{"formula": "amorphous Si0.45Mg0.34Ta0.21O1.51N0.17", "xc": "ML-r²SCAN", "remark": "a learned potential made the glass", "predicted Eg including tail states [eV]": 3.4}
{"formula": "CaSn(VO4)2", "sg": "C2/m, No. 12", "case": "(100) surface, from the bulk band edges", "xc": "ML-HSE", "E_vac − E_VBM [eV]": 9.9}
{"formula": "interface of β-Al0.5In0.5GaO3 with β-Al1.25In0.5Ga0.25O3, strained to β-Ga2O3 (010)", "xc": "an ML model of a dielectric-dependent hybrid + SOC", "remark": "this method failed a lab check", "conduction-band offset (β-Al1.25In0.5Ga0.25O3 minus β-Al0.5In0.5GaO3) [eV]": 0.5}
{"formula": "interface of Al0.5Ga0.5Sb with In0.5Al0.5As0.875Sb0.125, strained to GaAs (001)", "xc": "ML-HSE06 + SOC", "remark": "this method failed a lab check", "valence-band offset (Al0.5Ga0.5Sb minus In0.5Al0.5As0.875Sb0.125) [eV]": 0.8}
{"formula": "Nd2Cd6S9", "sg": "P-31m", "xc": "ML-r²SCAN", "hole effective mass mp* [mₑ]": 1.1}
{"formula": "Pm-3n Nb3Sn(100) deposited on I4/m Ti5Se4(110)", "xc": "ML-r2SCAN+rVV10", "remark": "this method failed a lab check", "work of interfacial separation [J m⁻²]": 2.0}
{"formula": "GaCrTeO6", "sg": "P42nm, No. 102", "xc": "ML-HSE", "predicted band-gap energy [eV]": 3.5}
{"formula": "VSi-ended V3Si(001) (A15 type)/Ni(111) interface", "xc": "ML-r2SCAN+rVV10", "remark": "this method failed a lab check", "work of separation (WoS) [J m⁻²]": 4.6}
{"formula": "Nb", "sg": "Im-3m", "case": "dilute W solute", "xc": "ML-r²SCAN", "enthalpy of solution from the pure element [eV]": 0.0}
{"formula": "Ba3Y2O6 (barium yttrium oxide)", "sg": "I4/mmm, No. 139", "case": "point defect N_O", "xc": "ML-HSE", "remark": "further charges may be stable", "(0/-1) CTL above the VBM [eV]": 1.9}
{"formula": "Ni3Si/BAs(001) Schottky contact", "xc": "ML-r²SCAN", "interface energy [J m⁻²]": 1.3}
{"formula": "YAl6In3Fe3Pt18W", "sg": "I4/mmm, No. 139", "case": "(301) surface", "xc": "ML-r²SCAN", "WF [eV]": 4.7}
{"formula": "BCu3Ti4O12", "sg": "Im-3, No. 204", "xc": "ML-HSE", "predicted band-gap energy [eV]": 0.0}
{"formula": "Sr impurity in Co at T = 900 K", "xc": "ML-r²SCAN", "ΔG_seg at grain boundaries [eV]": -2.0}
{"formula": "Sc-Ni-Ga compound ScNi4Ga", "sg": "Cmmm, No. 65", "xc": "ML-r²SCAN", "shear modulus G [GPa]": 75}
{"formula": "CsKSc2S4 (cesium potassium scandium sulfide)", "sg": "P3121, No. 152", "case": "at a temperature of 300 K", "xc": "ML-r2SCAN+rVV10", "lattice thermal conductivity without isotope scattering [W m⁻¹ K⁻¹]": 1.3}
{"formula": "crystalline Ti3ScC4/a-Al2O3", "xc": "ML-r²SCAN", "remark": "a learned potential made the glass; this method failed a lab check", "WF_eff [eV]": 3.6}
{"formula": "NiTeO4", "sg": "I-4, No. 82", "xc": "ML-r²SCAN", "E_f [eV/atom]": -0.9}
{"formula": "Hg3TcH7", "sg": "P63/mmc", "xc": "ML-HSE", "optical dielectric constant": 7.6}
{"formula": "SiO2(001) (α-cristobalite structure)/CuPd(110) interface", "xc": "ML-r2SCAN+rVV10 with HSE06 band edges", "n-type Schottky barrier [eV]": 3.7}
{"formula": "C16H16BrNO", "sg": "P21, No. 4", "xc": "ML-r2SCAN+rVV10", "E_f [eV/atom]": -0.1}
{"formula": "Li4ThPtO6 (lithium thorium platinum oxide)", "sg": "C2/m, No. 12", "case": "temperature: 300", "xc": "ML-r²SCAN", "isotopically pure average lattice thermal conductivity at room temperature (r2SCAN, BTE) [W m⁻¹ K⁻¹]": 2.8}
{"formula": "amorphous La73Bi27 oxide", "xc": "ML-r2SCAN with HSE06's shift", "remark": "a learned potential made the glass; this method failed a lab check", "predicted Tauc gap [eV]": 3.5}
{"formula": "Sc-Mn-Ru-W compound Sc6Mn2RuW9", "sg": "C2/m, No. 12", "case": "(001) surface", "xc": "ML-r²SCAN", "surface energy σ [J m⁻²]": 2.1}
{"formula": "β-Al0.75Ga1.25O3/β-Al0.75In0.25GaO3 on β-Al0.25Ga1.75O3(010)", "xc": "an ML model of a dielectric-dependent hybrid + SOC", "remark": "this method failed a lab check", "valence-band offset (β-Al0.75Ga1.25O3 minus β-Al0.75In0.25GaO3) [eV]": 0.0}
{"formula": "C18H14ClNO2", "sg": "P21, No. 4", "case": "point defect Li_i", "xc": "ML-HSE", "remark": "further charges may be stable", "(+1/0) CTL above the VBM [eV]": 2.9}
{"formula": "Y-Co compound Y2Co3", "sg": "Immm, No. 71", "case": "neutral point defect V_Co, Co-rich conditions", "xc": "ML-r²SCAN", "energy of formation [eV]": 0.9}
{"formula": "zinc", "sg": "P63/mmc, No. 194", "case": "isolated Si impurity", "xc": "ML-r²SCAN", "enthalpy of solution from the pure element [eV]": 0.8}
{"formula": "amorphous Si83Mg11La6 oxide", "xc": "ML-r²SCAN", "remark": "a learned potential made the glass", "energy of formation (E_form) [eV/atom]": -3.0}
{"formula": "Ag2HgGeS4", "sg": "Pc, No. 7", "case": "point defect Cl_S, at the chemical potential limit most favorable to the defect", "xc": "ML-r2SCAN with HSE06 band edges", "remark": "further charges may be stable", "formation energy with the Fermi level at midgap [eV]": 0.3}
{"formula": "strontium thioaluminate", "sg": "Fddd, No. 70", "xc": "ML-r2SCANh", "remark": "without LO-TO splitting", "top zone-centre optical mode [cm-1]": 527}
{"formula": "Pb2TaF9 (lead tantalum fluoride)", "sg": "P213, No. 198", "case": "(100) surface", "xc": "ML-r2SCAN+rVV10", "surface energy σ [J m⁻²]": 0.3}